Estimates, from a fitted model

# ML-estimated volume per atom [Å³]; ML-estimated Debye temperature [kelvins]
Ni17Mo2: 11.30, 440
ZrSbPt: 19.43, 240
TlRe6Se8I3: 26.6, 140
ScSeS3F: 21.8, 240
Pr2AlSi2: 22.5, 350
Rb2CrMo2O10: 17.17, 230
Dy2Ga3Si2: 18.93, 350
Ge4H3Se4S4N: 21.6, 200